# Neural-network predictions for real and hypothetical materials (not first-principles results)

When a (1-10)-oriented K16CeGd3Y12S32 surface in P-1 is calculated with ML-r²SCAN+rVV10, the surface energy γ is 0.6 J m-2. We ran ML-r²SCAN+U on a (01-1)-oriented BaMn10O20 surface in P-1 and found that its surface energy γ is 0.9 J m-2.